Task: estimate the ML-r²SCAN result for the Ta3Mg/a-Al2O3 interface (remark: a learned potential made the glass; this method failed a lab check).
Answer: effective gate work function φ_m,eff 3.45 eV